# Learned estimates of DFT results for real and hypothetical materials (not calculations)

When SrCa2F6 in P-31m is calculated with ML-DFT-r2SCAN, the single-crystal elastic constant C11 is 106 GPa.
When La6Bi2GeS3 in C2/m is calculated with ML-r2SCAN+rVV10, the single-crystal elastic constant C11 is 124 GPa.